Estimated by a model fitted to DFT

- C-type Y$_2$O$_3$, (P$_{\mathrm{Y}}$–Sn$_{\mathrm{Y}}$) defect complex: surrogate HSE binding energy for P$_{\mathrm{Y}}$ (q = +2) + Sn$_{\mathrm{Y}}$ (q = +1) ⇌ (P$_{\mathrm{Y}}$–Sn$_{\mathrm{Y}}$) (q = +3) (energy released on pairing) 0.25 eV
- Ge, (N$_{\mathrm{Ge}}$–P$_{\mathrm{Ge}}$) defect complex: estimated HSE binding energy for neutral pair from neutral constituents (energy released on pairing) 1.47 eV
- HfO2 in Pca21, Lu on Hf's site next to interstitial O: ML-HSE binding energy for Lu$_{\mathrm{Hf}}$ (q = -1) + O$_{\mathrm{i}}$ (q = 0) ⇌ (Lu$_{\mathrm{Hf}}$–O$_{\mathrm{i}}$) (q = -1) (energy released on pairing) 0.28 eV
- rutile SnO$_2$ in P4$_2$/mnm, (Cd$_{\mathrm{Sn}}$–Cu$_{\mathrm{Sn}}$) defect complex: estimated HSE binding energy for Cd$_{\mathrm{Sn}}$ (q = -1) + Cu$_{\mathrm{Sn}}$ (q = 0) ⇌ (Cd$_{\mathrm{Sn}}$–Cu$_{\mathrm{Sn}}$) (q = -1) (energy released on pairing) 1.18 eV
- alpha-quartz SiO2 in P3221, Y on Si's site next to interstitial Fe: estimated HSE binding energy for neutral pair from neutral constituents (energy released on pairing) 4.09 eV
- β-Ga2O3 in C2/m, C on O's site next to a vacancy of Ga: estimated HSE binding energy for neutral pair from neutral constituents (energy released on pairing) 5.95 eV
- wurtzite BeO in P6$_3$mc, (Ca$_{\mathrm{Be}}$–Ca$_{\mathrm{Be}}$) defect complex: estimated HSE binding energy for Ca$_{\mathrm{Be}}$ (q = +1) + Ca$_{\mathrm{Be}}$ (q = +1) ⇌ (Ca$_{\mathrm{Be}}$–Ca$_{\mathrm{Be}}$) (q = +2) (energy released on pairing) 0.12 eV
- beta-Si3N4 in P63/m, B on Si's site next to interstitial C: ML-HSE binding energy for Fermi energy at the conduction band edge (energy released on pairing) -0.61 eV